Machine-learning estimates (not first-principles results):

ML-DFT-PBEsol run on monoclinic TiSnF₆ (titanium tin fluoride) (space group C2, #5) finished: predicted electronic band gap = 2.80 eV
ML-r2SCAN+rVV10 run on cubic Hf₃SnO₈ (hafnium tin oxide) (space group P4̄3m, #215) finished: predicted electronic band gap = 4.75 eV
ML-r2SCAN+rVV10 run on Be2PoTe (space group P-4m2) finished: predicted electronic band gap = 1.84 eV
ML-DFT (r2SCAN) run on CuTi2Ge2 (space group P-3m1) finished: predicted electronic band gap = 0.00 eV
ML-DFT (r2SCAN) run on orthorhombic LaZn₂Ga₄ intermetallic (space group Cmmm, #65) finished: predicted electronic band gap = 0.00 eV
ML-DFT (r2SCAN) run on monoclinic Mg₅Au₄Zn₂ intermetallic (space group C2/m, #12) finished: predicted electronic band gap = 0.00 eV
ML-DFT (r2SCAN) run on orthorhombic Ni₃SnSb (nickel tin antimonide) (space group Fdd2, #43) finished: predicted electronic band gap = 0.00 eV
ML-r2SCAN+U run on monoclinic Mn₄SnO₈ (manganese tin oxide) (space group C2/m, #12) finished: predicted electronic band gap = 1.48 eV
ML-DFT (r2SCAN) run on tetragonal BrC₂N₂RbTl (space group I4/mmm, #139) finished: predicted electronic band gap = 2.45 eV
ML-r2SCAN+rVV10 run on orthorhombic CsRuBr₆ (cesium ruthenium bromide) (space group Cmc2₁, #36) finished: predicted electronic band gap = 0.51 eV
ML-r2SCAN+rVV10 run on monoclinic GdN₃O₉ (space group P2₁/c, #14) finished: predicted electronic band gap = 3.93 eV
ML-DFT (r2SCAN) run on tetragonal YNiZnGa₂ intermetallic (space group I4̄m2, #119) finished: predicted electronic band gap = 0.00 eV
ML-DFT (r2SCAN) run on Sc7Ga3N2 (space group Cmmm) finished: predicted electronic band gap = 0.00 eV
ML-DFT (r2SCAN) run on hexagonal AlBe₃Ge₈Sn₄ (space group P6₃/mmc, #194) finished: predicted electronic band gap = 0.00 eV
ML-DFT-PBEsol run on Ti7NbSb2Pd2 (space group P-3m1) finished: predicted electronic band gap = 0.00 eV
ML-DFT (r2SCAN) run on orthorhombic Sc₂Zn₅Ga intermetallic (space group Amm2, #38) finished: predicted electronic band gap = 0.00 eV